Surrogate-model predictions for real and hypothetical materials.

With ML-r²SCAN, we obtain for PtZnAlSr (No. 22) a mean interband ε2 from 800 to 2500 nm of 35.5.